orthorhombic Sc<sub>2</sub>PdBi<sub>2</sub> [Ibam] | ML-r2SCAN | wavelength (dip in reflectance) 515 nm
rhombohedral Ra<sub>3</sub>BeNb<sub>2</sub>Pd [R3m] | ML-r2SCAN | wavelength (dip in reflectance) 513 nm
monoclinic Sc<sub>2</sub>Sn<sub>9</sub>Ag [P2] | ML-r2SCAN | wavelength (dip in reflectance) 487 nm
rhombohedral ScInNi<sub>2</sub>PtAu<sub>9</sub> [R3m] | ML-r2SCAN | wavelength (dip in reflectance) 542 nm
tetragonal VSiTe [P4/nmm] | ML-r²SCAN+rVV10 | wavelength (dip in reflectance) 539 nm
orthorhombic Ba<sub>4</sub>Pd<sub>3</sub>Ag [Pmm2] | ML-r2SCAN | wavelength (dip in reflectance) 483 nm
hexagonal Ca<sub>6</sub>In<sub>6</sub>Cu<sub>4</sub>Ni<sub>3</sub>Ge<sub>2</sub> [P-62m] | ML-r2SCAN | wavelength (dip in reflectance) 478 nm
tetragonal Y<sub>2</sub>Pt<sub>2</sub>Cr [P4/mbm] | ML-r2SCAN | wavelength (dip in reflectance) 469 nm
LaCoPt4 [P6/mmm] | ML-r2SCAN | wavelength (dip in reflectance) 535 nm
tetragonal ScFeCoCuSi<sub>4</sub> [P4/nmm] | ML-r2SCAN | wavelength (dip in reflectance) 496 nm
Ag6AlSb [P4/mmm] | ML-r2SCAN | wavelength (dip in reflectance) 469 nm
orthorhombic Mg<sub>5</sub>ScIr<sub>6</sub> [Immm] | ML-r2SCAN | wavelength (dip in reflectance) 562 nm
tetragonal ZrCu<sub>2</sub> [I4/mmm] | ML-r2SCAN | wavelength (dip in reflectance) 477 nm
hexagonal Sn<sub>3</sub>Au<sub>4</sub>Si<sub>2</sub> [P-62m] | ML-r2SCAN | wavelength (dip in reflectance) 536 nm
NaCuCrSe3 [P21/m] | ML-r2SCAN | wavelength (dip in reflectance) 597 nm
CaZn4Si12 [Im-3] | ML-r2SCAN | wavelength (dip in reflectance) 625 nm